Neural-network predictions for materials that may not exist (not calculations).

compound; symmetry; system; method; remark; result
amorphous Ge44Sn12S21Te23; -; -; ML-r2SCAN with HSE06's shift; "a learned potential made the glass; this method failed a lab check"; predicted Tauc gap 0.48 eV
glassy Si0.52Al0.24Sr0.24O1.64; -; -; an ML model of a learned potential; -; density 2.95 g/cm³
ordered Ga0.5Al0.5F3; Pbca; -; ML-r2SCAN meta-GGA; without LO-TO splitting; top optical phonon 719 cm⁻¹
PaTa2Tl3O12; P-1; at 300 K; ML-r2SCAN meta-GGA; -; isotopically pure lattice thermal conductivity 1.71 W/(m K)
Bi7Nb3O18; P1; -; ML-r2SCAN meta-GGA; -; static permittivity 68
Ag host with Br solute at T = 500 K; -; -; ML-r2SCAN meta-GGA; -; free energy of segregation to grain boundaries -0.55 eV
MgScMn18Mo4; R-3; -; ML-r2SCAN meta-GGA; -; plasma frequency 1.21 eV
RhFe8(100) surface; P4/mbm; -; ML-r2SCAN meta-GGA; -; work function 3.97 eV
Mg2TlIn5Si2As2P8(100) surface; P-421m; -; ML-r2SCAN meta-GGA; -; surface energy 0.76 J/m²
GaAs/AlSb heterostructure, coherently strained to (001)-oriented GaSb; -; -; ML-HSE06 + spin-orbit coupling; this method failed a lab check; hole barrier from the first layer into the second 0.16 eV
ordered LiSn0.5Si0.5Te2; I-42m; -; an ML model of an optimally tuned hybrid with spin-orbit coupling; -; predicted band gap 1.22 eV
fluorite CaF2(110)/orthorhombic BaPdS2(110) heterostructure; -; -; ML-r2SCAN+rVV10 with HSE06 band edges; -; valence offset (film less substrate) -5.20 eV